compound & symmetry & system & method & remark & result \\
\hline
CrRu$_{5}$Si$_{4}$ & No. 123 & (104)-oriented surface & an ML model of the study of adsorption in HSE06 (starting from r²SCAN's structures) & - & adsorption energy of H by HSE06 -0.7 eV \\
largely disordered LaRu/HfSiO$_{4}$ stack & - & - & ML-r2SCAN meta-GGA & a learned potential made the glass & unrelaxed work of separation 2.7 J/m² \\
MgZnGa$_{4}$S$_{8}$ & No. 81 & - & ML-r2SCAN meta-GGA & - & hole mass 1.6 m_e \\
Hf4Sc4Ti2PN8 & Cmmm & - & ML-r2SCAN meta-GGA & - & mean linear thermal expansion at 300 K 7 ppm/K \\
amorphous Si52Y40B8 oxynitride with 50% N & - & - & ML-r2SCAN meta-GGA & a learned potential made the glass & static dielectric constant 13 \\
Ti$_{4}$Nb$_{3}$Fe$_{9}$ & No. 123 & (101)-oriented surface & ML-r2SCAN meta-GGA & - & adsorption energy of Cl by r2SCAN -2.6 eV \\
amorphous silicon phosphorus oxynitride (Si$_{0.94}$P$_{0.06}$O$_{0.519}$N$_{1.007}$) & - & - & ML-r2SCAN meta-GGA & a learned potential made the glass & static dielectric constant 7.1 \\
K(110)/β-YF3-type YF$_{3}$(010) stack & - & - & ML-r²SCAN+rVV10 with HSE06 band edges & - & electron barrier 1.9 eV \\
Zr2GaN2 & C2/m & (100) surface & ML-BEEF-vdW, on RPBE's structures & - & adsorption energy of H by BEEF-vdW -0.3 eV \\
CaSb$_{4}$S$_{7}$ & No. 164 & - & ML-HSE06+D3 & - & predicted band gap 0.9 eV \\
CdSnP$_{2}$ & No. 122 & Sn-on-P antisite defect, growth conditions giving the lowest defect formation energy & ML-r²SCAN+rVV10 with HSE06 band edges & further charges may be stable & formation energy with Fermi level in mid gap 1.4 eV \\
BaMoO$_{4}$ & No. 14 & - & ML-r²SCAN+U & - & shear modulus 21 GPa \\
Al$_{0.75}$Ga$_{0.25}$As$_{0.25}$Sb$_{0.75}$/InAlP (93.75% In) heterojunction (substrate: GaSb(001)) & - & - & ML-HSE06 + SOC & this method failed a lab check & electron barrier from the first layer into the second -0.8 eV \\
IrMg3Hg & Cmcm & (001) surface & ML-r2SCAN meta-GGA & - & work function 3.8 eV \\
Ti$_{4}$PtN$_{2}$ & No. 63 & - & ML-r2SCAN meta-GGA & - & predicted band gap 0.0 eV \\
Ba(IO$_{3}$)$_{2}$ & No. 15 & (001)-oriented surface & ML-r²SCAN+U & - & surface energy 0.3 J/m2 \\